Output of a DFT surrogate for real and hypothetical materials (not calculations)

## hexagonal TaB₂ (101̄1)/tetragonal HfO₂ (001), lattice match 2
ML-r2SCAN+rVV10 results
remark: this method failed a lab check
work of separation per unit area: 1.3 J m-2